# Predictions of a model fitted to DFT for possibly hypothetical materials

| formula | space group | case | method | thermal diffusivity due to phonons [mm²/s] |
|---|---|---|---|---|
| LaIn2Co4F17 | P-1 | for T = 300 K | ML-r²SCAN+U | 0.69 |